Formula & Symmetry & Theory & Result \\
\hline
Y$_{2}$PtCu & P2$_{1}$/m & ML-DFT-r2SCAN & reflectance (λ = 550 nm) 48.9 % \\
AgTi$_{4}$(PO$_{4}$)$_{6}$ & P$\bar{1}$ & ML-DFT-r2SCAN & below-gap reflectance 0.136 \\